{"formula": "MoGaSi", "sg": "Cmcm", "case": "Ga_Mo–Mo_Ga double antisite, charge: 0", "xc": "ML-r²SCAN", "formation energy of a pair of neighbouring anti-site defects [eV]": 3.08}
{"formula": "CdS (110) [F-43m] deposited on Ba2BiSbO6 (10-14) [R-3]", "xc": "ML-r2SCAN+rVV10", "remark": "this method failed a lab check", "work of separation [J m-2]": 0.80}
{"formula": "Zr4Au5", "sg": "I4/m", "case": "(100) face", "xc": "ML-r²SCAN", "workfunction [eV]": 4.06}
{"formula": "KTa0.25Nb0.75O3/LaAl0.25Sc0.75O3 interface, coherently strained to (001)-oriented CaTiO3", "xc": "an ML model of a dielectric-dependent hybrid + SOC", "remark": "this method failed a lab check", "valence band step from LaAl0.25Sc0.75O3 to KTa0.25Nb0.75O3 [eV]": -0.24}
{"formula": "CaFe2O4-type BaLa2O4", "case": "nitrogen atom occupying an oxygen lattice site, optimal growth conditions for forming the defect", "xc": "ML-r2SCAN with HSE06 band edges", "remark": "further charges may be stable", "defect formation energy at mid-gap [eV]": 1.35}
{"formula": "amorphous P14Ge3Te83", "xc": "ML-r2SCAN+rVV10", "remark": "a learned potential made the glass", "energy of formation from the elements [eV atom⁻¹]": 0.14}
{"formula": "AlMn2O6", "sg": "C2/m", "xc": "ML-r2SCAN+U+rVV10", "hole mass [m_e]": 3.7}
{"formula": "La6Y5Sc", "sg": "Immm", "xc": "ML-r²SCAN", "predicted electronic band gap [eV]": 0.00}
{"formula": "Cr2AlC (0001) [P63/mmc] deposited on CdCl2 (0001) [R-3m]", "xc": "ML-r2SCAN+rVV10", "remark": "this method failed a lab check", "work of separation [J m-2]": 1.05}
{"formula": "SrGa2Ni3Ir3", "sg": "P2", "xc": "ML-r²SCAN", "shear elastic modulus [GPa]": 67}
{"formula": "Y5Pd2Te2", "sg": "Cmce", "case": "(010) surface", "xc": "ML-r²SCAN", "workfunction [eV]": 3.55}
{"formula": "W2Se3S", "sg": "P-6m2", "xc": "ML-r2SCAN+rVV10", "orientation-averaged linear expansion coefficient α(300 K) [×10⁻⁶ K⁻¹]": 7.4}